About these data: all values are estimated by a machine-learned model of the named method and are neither calculated nor measured. Some random noise has been added.

In the ML-estimated hybrid DFT (HSE06) description of substitutional In on the Sr site neighboring substitutional Co on the Sr site in antiferrodistortive SrTiO3, the binding energy (positive if they attract) (between neutral defects) is about 0.55 eV.
If you need the binding energy (positive if they attract) (between neutral defects) for the indium-vacancy pair (In_Ga–Vac_As) in zinc-blende GaAs (F-43m), ML-estimated hybrid DFT (HSE06) gives 0.9 eV.
The ML-estimated hybrid DFT (HSE06) data give the binding energy (positive if they attract) (between neutral defects) for Zr-site Ru paired with Zr-site Pd in monoclinic zirconium dioxide (P21/c) as 0.72 eV.
At the ML-estimated hybrid DFT (HSE06) level, the complex binding energy (neutral defects, positive = bound) for the In–P complex (In_Ti–P_O) in rutile TiO2 (P42/mnm, #136) is 2.5 eV.
Result for As-site F paired with a Cr interstitial defect in B3 AlAs, ML-estimated hybrid DFT (HSE06) level, complex binding energy (neutral defects, energy released on pairing): 1.56 eV.
Property: pair binding energy for neutral pair from neutral constituents (isolated defects minus complex); system: Nb on Si's site next to Te on N's site in beta-Si3N4 (P63/m); ML-estimated hybrid DFT (HSE06) value: 0.95 eV.
The ML-estimated hybrid DFT (HSE06) neutral binding energy (referenced to the two isolated neutral defects, positive if pairing is favoured) for an added molybdenum atom on top of the layer as a nearest neighbour of an added aluminum atom on top of the layer in 1L-MoS2 is 0.7 eV.
With ML-estimated hybrid DFT (HSE06), the association energy (energy cost of separating the pair) for neutral defects for an oxygen vacancy defect next to an yttrium-for-tin substitution in rutile stannic oxide (P4_2/mnm, No. 136) is 2.36 eV.
The ML-estimated hybrid DFT (HSE06) pairing energy for neutral pair from neutral constituents (energy cost of separating the pair) for a defect pair of interstitial Mo and a Ga monovacancy in zincblende GaAs is 3.7 eV.
As for Bi on O's site next to interstitial Na in wurtzite ZnO (P63mc), the binding energy (positive if they attract) (between neutral defects) with ML-estimated hybrid DFT (HSE06) comes out at 1.1 eV.
Note that the ML-estimated hybrid DFT (HSE06) E_bind (neutral defects, positive if bound) for Br on C's site next to interstitial Cu in 3C-SiC (F-43m) is -0.1 eV.
